Compound, Space group, Method, E_vac − E_VBM [eV]
strontium orthotitanate(001), "Pbca, orthorhombic", ML-DFT (r2SCAN), 4.00